Surrogate-model predictions

ML-predicted HSE06 gives W on the Y sublattice adjacent to a single N interstitial in cubic Y2O3 (remark: shallow levels aren't counted) a position of the 0/-1 level above the VBM of 3.8 eV. surrogate HSE06 predicts that the Ga-on-C substitution as a nearest neighbour of the Fe interstitial in diamond has a binding energy, neutral complex from neutral partners of 4.51 eV. estimated HSE06 gives In on Al's site next to Se on O's site in α-Al2O3 a binding energy for E_F pinned at the conduction band's bottom of 0.85 eV. estimated HSE06 gives the Li_Si-Mg_Si pair in zircon, ZrSiO4 a pair binding energy (Li_Si(0) + Mg_Si(-1) → Li_Si–Mg_Si(-1)) of 1.49 eV. ML-estimated HSE06 gives C on the Sn sublattice immediately neighbouring substitutional Al on the Sn site in alpha-SnO a binding energy, neutral complex from neutral partners of 0.4 eV. ML-estimated HSE06 gives the P_Se-K_i complex in bulk 2H-WSe2 a pair binding energy for a Fermi level at the valence band's top of 0.37 eV. ML-predicted HSE06 predicts that mobile interstitial In [0] in SiC (F-43m) (3C) has a migration enthalpy of 1.86 eV. ML-estimated HSE06 predicts that the Be_Ga substitutional defect in the first coordination shell of the Ba_Ga substitutional defect in wurtzite GaN (remark: shallow levels aren't counted) has a ε(+1/0) above the valence band maximum of 0.39 eV. ML-estimated HSE06 gives N on Si's site next to interstitial Si in silicon (remark: shallow levels aren't counted) a +1/-1 level, VBM-referenced of 0.66 eV. ML-HSE06 predicts that the nearest-neighbour pair of one C atom in place of a host O atom and Fe at a site normally held by Ga in β-Ga2O3 (remark: shallow levels aren't counted) has a location of ε(+3/0) above the valence band edge of 2.5 eV. ML-r2SCAN gives diffusing Sn interstitials in charge state 0 in Sc2O3 (Ia-3) (bixbyite) a rate-limiting migration barrier of 1.29 eV. surrogate HSE06 predicts that Ge on Zr's site next to interstitial Cl in monoclinic ZrO2 has an energy released by the reaction Ge_Zr(0) + Cl_i(0) → Ge_Zr–Cl_i(0) of 0.75 eV.